Approximate values from a learned model for known or invented materials (not first-principles results)

With ML-HSE06, we obtain for Be₉Ni₆Mo₃C₂₇N₂₆ (P1) an index of refraction of 1.95.
With ML-HSE06, we obtain for AgVGeO4 (I-4) an index of refraction of 1.86.
Calculations on Zn₂ScAlS₅ (P3m1) with ML-r²SCAN, of the electrons alone, at long wavelengths yield an index of refraction of 2.42.
Calculations on NaLuTiCuF10 (P-1) with ML-HSE06 yield an index of refraction of 1.489.
With ML-r²SCAN and r²SCAN+rVV10, we obtain for AlIn₃Te₄S₂ (P2₁/m) an index of refraction of 2.73.
Calculations on Ba₂MgSe₃ (P3̄m1) with ML-HSE06 yield an index of refraction of 2.30.
Calculations on BaYAgSeTe₂ (Cmcm) with ML-HSE06 yield an index of refraction of 2.67.
With ML-r2SCAN, we obtain for C₁₂H₁₂N₂O₁₆Yb₂ (P1̄) an index of refraction of 1.70.
With ML-HSE06, on the structure from r²SCAN+U, of the electrons alone, at long wavelengths, we obtain for Ce₄PuAl₈Te₃O₂₄ (C2) an index of refraction of 2.01.
With ML-r²SCAN and r²SCAN+rVV10, we obtain for CaCl₂ (P6̄2m) an index of refraction of 1.76.
Calculations on ReO2Cl3 (P21/c) with ML-HSE06 yield an index of refraction of 1.82.
Calculations on Sm₂VO₄(PO₄) (I4̄m2) with ML-r2SCAN yield an index of refraction of 1.88.
With ML-r²SCAN+U and HSE06, we obtain for Ba₂ScO₃I (P4/nmm) an index of refraction of 1.99.
Calculations on Sr2TiSb2WO12 (P3) with ML-HSE06, of the electrons alone, at long wavelengths yield an index of refraction of 1.89.
Calculations on CoTa₂O₆ (C2/m) with ML-r²SCAN+U, of the electrons alone, at long wavelengths yield an index of refraction of 2.19.
With ML-HSE06, of the electrons alone, at long wavelengths, we obtain for TiZr₂O₆ (C2/m) an index of refraction of 2.15.
With ML-r2SCAN, we obtain for Ba₆SnO₈ (C2) an index of refraction of 1.97.
Calculations on CaMgCr2Fe4O14 (P-4m2) with ML-PBEsol+U, of the electrons alone, at long wavelengths yield an index of refraction of 2.48.
With ML-r²SCAN and r²SCAN+rVV10, we obtain for KGaS2 (C2/c) an index of refraction of 1.99.
Calculations on Ga₂Te₂Se (I4₁md) with ML-HSE06 yield an index of refraction of 2.52.
Calculations on C₁₂H₈I₂RuN₄ (Pnnm) with ML-HSE06 yield an index of refraction of 1.87.
With ML-HSE06, we obtain for MgAl₂C₃N₄ (P4̄m2) an index of refraction of 1.76.
Calculations on CsGdZnSe₃ (Cmcm) with ML-HSE06 yield an index of refraction of 2.23.
With ML-HSE06, we obtain for orthorhombic perovskite BiInO₃ (Pna2₁) an index of refraction of 2.26.